Values estimated by a neural network for possibly hypothetical materials.

crystal  symmetry  method  remark  result
PaTa2S6Br3O24  No. 2  ML-DFT (r2SCAN)  -  cohesive energy 4.90 eV/atom
Pb3Mg2Se5  R-3m  ML-r²SCAN+rVV10  -  volume 25.8 Å³/atom
Dy2SrSi2  No. 127  ML-DFT (r2SCAN)  4f moments left out  net magnetic moment 0.009 μB/atom
Sr2TaCd2Co2SbO12  No. 2  ML-hybrid DFT (HSE06)  -  electronic polarisability 31.7 Å³ per formula unit
CaPtSO6  No. 163  ML-DFT (r2SCAN)  -  net magnetic moment 0.000 μB/atom
Cr3In6Bi2SeO24  No. 4  ML-hybrid DFT (HSE06)  -  electronic polarisability 49.0 Å³ per formula unit
Li2MnSiSe4  Pmn21  ML-DFT (r2SCAN)  -  predicted least direct gap 2.57 eV
ZnO (10-10) covered by Ru2P  -  ML-r²SCAN with HSE06 band edges  this method failed a lab check  hole barrier 2.46 eV
Y3Ag3PtIr2  P-62m  ML-DFT (r2SCAN)  -  Young's modulus 112 GPa
Cs2ZnBr4  No. 62  ML-r²SCAN+rVV10 and r²SCAN  -  highest polar longitudinal frequency 240 cm-1
Sm6Bi3Te4H3S2  No. 164  ML-r²SCAN+D4  -  density 7.54 g/cm³
Ti4Re2Al3C3  No. 15  ML-DFT (r2SCAN)  -  rms Fermi velocity 3.03 ×10⁵ m/s